Estimates for ideal, clean interfaces

[ML-estimated r²SCAN+rVV10] Fm-3m ScS(100) on I4/mmm Ca4As2O(001) (remark: this method failed a lab check: work of separation): W_sep = 0.46 J m-2